- (10-1)-oriented Cd<sub>8</sub>WTe<sub>7</sub>O<sub>32</sub> surface (C2): ML-r2SCAN surface energy γ 0.92 J/m2
- Li<sub>3</sub>As (P6<sub>3</sub>/mmc): ML-r2SCAN effective hole mass 0.79 m0